Compound	Space group	System	Theory	Defect formation energy E_form of a closely spaced antisite pair [eV]
CaLu2Mn3IrO13	P312	Ir and Mn on each other's sites, charge: 0	ML-r²SCAN+U	0.1
B7VN8	Fm-3m, #225	B–V exchange defect, charge: 0	ML-r2SCAN	3.3
AlSiAsO6	P42nm	As and Al on each other's sites, charge: 0	ML-r²SCAN+U	1.7
PrNb8Si2Mo2C7	Cm, #8	pair of Mo_C and C_Mo antisite defects, charge: 0	ML-r2SCAN	4.6
TmRe2	P63/mmc	Re and Tm on each other's sites, charge: 0	ML-r2SCAN	4.2
tetragonal Sr2NiWO6	-	pair of W_Ni and Ni_W antisite defects, charge: 0	ML-r²SCAN+U	3.6
Y6Sb5Se	C2/m, #12	pair of Y_Se and Se_Y antisite defects, charge: 0	ML-r²SCAN+rVV10	6.0
NiLiGe	P63/mmc, #194	pair of Li_Ge and Ge_Li antisite defects, charge: 0	ML-r2SCAN	1.1
ScAl3N4	P-43m, #215	pair of Al_Sc and Sc_Al antisite defects, charge: 0	ML-r2SCAN	-0.6
V12GaAs3	Pmmm, #47	V–Ga exchange defect, charge: 0	ML-r2SCAN	0.6
Fr2Pd3Se4	Fmmm, #69	pair of Fr_Pd and Pd_Fr antisite defects, charge: 0	ML-r2SCAN	3.7
IrPb3	P42/mnm, #136	pair of Ir_Pb and Pb_Ir antisite defects, charge: 0	ML-r2SCAN	2.7
Pt2MnSi	Fm-3m, #225	pair of Si_Mn and Mn_Si antisite defects, charge: 0	ML-r2SCAN	0.6
PtGa3	Im-3	Ga and Pt on each other's sites, charge: 0	ML-r2SCAN	1.9
Ca4Sb2O	I4/mmm	Ca and Sb on each other's sites, charge: 0	ML-r²SCAN+rVV10	8.3
YSeF	P4/nmm, #129	pair of F_Se and Se_F antisite defects, charge: 0	ML-r2SCAN	2.7